Estimates for ideal, clean interfaces

fcc Al (111)/α-SrTa₂O₆ (101) was studied in ML-predicted r2SCAN+rVV10 (remark: this method failed a lab check: work of separation), where its separation work equals 0.82 J/m^2.
orthorhombic HfSi₂ (010)/tetragonal RbAlF₄ (111) was studied in ML-predicted r2SCAN+rVV10 (remark: this method failed a lab check: work of separation), where its separation work equals 1.02 J/m^2.
tetragonal HfH₂ (101)/cubic TmAu (100) was studied in ML-predicted r2SCAN+rVV10, where its separation work equals 2.23 J/m^2.
Within ML-predicted r2SCAN+rVV10, a Sb (0001)/rock salt-type KBr (110) stack (remark: this method failed a lab check: a work of adhesion's change between two substrates) is found to have an ideal work of separation (W_sep) of 0.23 J/m^2.
Within ML-predicted r2SCAN+rVV10, F-43m ScPtSb(110) on F-43m InAs(100) is found to have a separation work of 1.33 J/m^2.
Within ML-predicted r2SCAN+rVV10, cubic VN (100)/orthorhombic Sr₂In₂O₅ (100) (remark: this method failed a lab check: work of separation) is found to have a separation work of 2.01 J/m^2.
cubic MgAu (111)/α-Pt₂Si (112) was studied in ML-predicted r2SCAN+rVV10, where its separation work equals 2.55 J/m^2.
Within ML-predicted r2SCAN+rVV10, hcp Er (0001)/rhombohedral Al₂O₃ (011̄2) (remark: this method failed a lab check: work of separation) is found to have a separation work of 2.13 J/m^2.
fcc Pt (111)/bcc V (100) was studied in ML-predicted r2SCAN+rVV10, where its separation work equals 5.86 J/m^2.
orthorhombic Co₂Si (100)/cubic Si (110) was studied in ML-predicted r2SCAN+rVV10 (remark: this method failed a lab check: work of separation), where its separation work equals 4.41 J/m^2.
an Ag (111)/rutile-type ZnF₂ (110) stack was studied in ML-predicted r2SCAN+rVV10 (remark: this method failed a lab check: a work of adhesion's change between two substrates), where its ideal work of separation (W_sep) equals 0.59 J/m^2.
Within ML-predicted r2SCAN+rVV10, orthorhombic Y₄C₅ (100)/orthorhombic CuSbS₂ (001) (remark: this method failed a lab check: work of separation) is found to have a separation work of 1.53 J/m^2.